Machine-learning estimates, not calculations

Formula	System	Functional	Binding energy for Cl_{C}⁻¹ + Sn_{C}⁰ ⇌ (Cl_{C}–Sn_{C})⁻¹ (positive means attraction) [eV]
4H-SiC	Cl incorporated on the C sublattice paired with Sn incorporated on the C sublattice (Cl_{C}–Sn_{C})	ML-estimated HSE06	0.16